Learned estimates of DFT results for known or invented materials (not first-principles results).

| Compound | Functional | Remark | Band offset CBM(second layer) − CBM(first layer) [eV] |
|---|---|---|---|
| In0.5Al0.125Ga0.375As–Cd0.0625Mg0.9375S0.8125Se0.1875 heterointerface, strained to GaAs (001) | ML-HSE06 + SOC | this method failed a lab check | 0.7 |
| HgxMg1−xS (x = 0.3125)–Si1−xGex (x = 0.28125) heterointerface, strained to Si (110) | ML-HSE06 + SOC | this method failed a lab check | 0.2 |